Surrogate-model predictions

Formula & Method & Remark & Result \\
\hline
Mg2Sn(110) with a Ti9Se2(010) overlayer & ML-predicted r2SCAN+rVV10 & this method failed a lab check: work of separation & work of separation per unit area 1.56 J m⁻² \\
Fm-3m Mg2Si(111) on P-3m1 Pr2O2S(0001) & ML-predicted r2SCAN+rVV10 & - & work of separation per unit area 0.86 J m⁻² \\
Sn(100) on BaWO4(101) (scheelite structure) & ML-predicted r2SCAN+rVV10 & this method failed a lab check: a work of adhesion's change between two substrates & interface separation energy 0.44 J m⁻² \\
HfO2(011) [Pbca] with a Cs2PtC2(10-10) overlayer & ML-predicted r2SCAN+rVV10 & - & work of separation per unit area 0.89 J m⁻² \\
Fm-3m YP(100) on Pa-3 PtP2(100) & ML-predicted r2SCAN+rVV10 & this method failed a lab check: work of separation & work of separation per unit area 1.74 J m⁻² \\
Nb2B3(010) with a Ta3AlC2(0001) overlayer & ML-predicted r2SCAN+rVV10 & - & work of separation per unit area 4.62 J m⁻² \\
Pd2Ge(11-21) with a hexagonal NbN(10-11) overlayer & ML-predicted r2SCAN+rVV10 & - & work of separation per unit area 3.24 J m⁻² \\
Ba3Nb2O8(0001) with a PtTe2(0001) overlayer & ML-predicted r2SCAN+rVV10 & this method failed a lab check: work of separation & work of separation per unit area 0.3 J m⁻² \\
P63/mmc Re(10-10) on Fm-3m PrH2(110) & ML-predicted r2SCAN+rVV10 & - & work of separation per unit area 2.73 J m⁻² \\
MoB(001) with a Lu(10-11) overlayer & ML-predicted r2SCAN+rVV10 & - & work of separation per unit area 3.87 J m⁻² \\
P-62m Pd2Si(10-10) on P21/c HfO2(10-1) & ML-predicted r2SCAN+rVV10 & this method failed a lab check: work of separation & work of separation per unit area 1.78 J m⁻² \\
TlF(100) with a TaSb2(20-1) overlayer & ML-predicted r2SCAN+rVV10 & this method failed a lab check: work of separation & work of separation per unit area 0.39 J m⁻² \\
TmIn3(111) with a Zr(10-11) overlayer & ML-predicted r2SCAN+rVV10 & - & work of separation per unit area 2.8 J m⁻² \\
SrF2(110) with a Ge3N4(10-10) overlayer & ML-predicted r2SCAN+rVV10 & - & work of separation per unit area 1.24 J m⁻² \\
monoclinic ZrO2(111) with an Ag2ZnSiS4(010) overlayer & ML-predicted r2SCAN+rVV10 & - & work of separation per unit area 0.78 J m⁻² \\
Th(100) with a MnPt(001) overlayer & ML-predicted r2SCAN+rVV10 & - & work of separation per unit area 3.5 J m⁻² \\
MgAu(110) with a Ta3Al2C(100) overlayer & ML-predicted r2SCAN+rVV10 & - & work of separation per unit area 2.59 J m⁻² \\
RbCaF3(100) with a ThIr5(0001) overlayer & ML-predicted r2SCAN+rVV10 & this method failed a lab check: work of separation & work of separation per unit area 0.91 J m⁻² \\
Ca(111) with a Ti2N(111) overlayer & ML-predicted r2SCAN+rVV10 & - & work of separation per unit area 1.9 J m⁻² \\
Cmcm NiB(111) on P63/mmc PtSn(10-11) & ML-predicted r2SCAN+rVV10 & - & work of separation per unit area 2.38 J m⁻² \\
KLaO2(0001) with a MgPSe3(0001) overlayer & ML-predicted r2SCAN+rVV10 & - & work of separation per unit area 0.25 J m⁻² \\
Fm-3m Pt(100) on R-3m MgB9N(10-11) & ML-predicted r2SCAN+rVV10 & this method failed a lab check: work of separation & work of separation per unit area 4.56 J m⁻² \\
KF(100) with a Co2B(211) overlayer & ML-predicted r2SCAN+rVV10 & this method failed a lab check: work of separation & work of separation per unit area 0.54 J m⁻² \\
WO3(001) with an YbHg(110) overlayer & ML-predicted r2SCAN+rVV10 & this method failed a lab check: work of separation & work of separation per unit area 2.09 J m⁻² \\
Fm-3m ZrN(100) on R-3m Y2C(0001) & ML-predicted r2SCAN+rVV10 & - & work of separation per unit area 1.72 J m⁻² \\
LuRh2(110) with a ZrH2(101) overlayer & ML-predicted r2SCAN+rVV10 & - & work of separation per unit area 3.15 J m⁻² \\
PtAs2(110) with a V2B3(010) overlayer & ML-predicted r2SCAN+rVV10 & this method failed a lab check: work of separation & work of separation per unit area 3.53 J m⁻² \\
Rb2TeCl6(111) with a Ba2Bi2O5(100) overlayer & ML-predicted r2SCAN+rVV10 & - & work of separation per unit area 0.33 J m⁻² \\
monoclinic BiVO4(010) with a TiAl(001) overlayer & ML-predicted r2SCAN+rVV10 & this method failed a lab check: work of separation & work of separation per unit area 3.43 J m⁻² \\
Ru(0001) with an Au(100) overlayer & ML-predicted r2SCAN+rVV10 & - & work of separation per unit area 3.29 J m⁻² \\
Cs2TeBr6(100) with a TiC(100) overlayer & ML-predicted r2SCAN+rVV10 & this method failed a lab check: work of separation & work of separation per unit area 0.18 J m⁻² \\
InF3(10-14) with a FePd(001) overlayer & ML-predicted r2SCAN+rVV10 & this method failed a lab check: work of separation & work of separation per unit area 2.44 J m⁻² \\